Fm-3m LaS(100) on Pm-3m SrTiO3(110) / ML-r2SCAN+rVV10 / interface dipole -1.85 eV
Fm-3m Co2FeAl(111) on Pnma YScO3(100) / ML-r2SCAN+rVV10 with HSE06 band edges (remark: this method failed a lab check) / hole barrier 3.93 eV